These notes report only estimates from a machine-learned model of what the named methods would give, not calculations or measurements. Some random noise has been added.

The surrogate r2SCAN data give the relaxed adhesion energy (work per area to split the interface, minimized over which surface keeps the impurity) for rock salt-type ZrC(001) covered first with 10.5 atoms of Mg per square nanometre and then with NiAl(110) (remark: not checked against measurements) as 1.6 J/m².
Modelling an interface between Pd and Si(110) containing Hf at an interstitial site (remark: an idealized interface) with surrogate r2SCAN, one finds that the best-site segregation energy (interface minus semiconductor interior) is -2.78 eV.
The table lists the surrogate r2SCAN+rVV10 impurity-modified work of separation for Mo(110)/ScB2(10-11) (aluminium diboride structure) with a sheet density of 1.1e15 Cl atoms per cm² between film and substrate (remark: this method has passed no lab check, and failed one on pairs that react) as 1.3 J/m2.
For monolayer WS2 with the Zr adatom sitting right next to Cl at a site normally held by S (remark: all defects neutral), surrogate HSE06 gives the pairwise binding energy as 3.9 eV.
